glassy Ge14Si6Te68Se12 by ML-r2SCAN+D3 (remark: a learned potential made the glass) => ΔE<sub>f</sub> 0.02 eV atom⁻¹
Zn2GaPN4 (Pmn21) by ML-r2SCAN+rVV10 => estimated bandgap energy 2.72 eV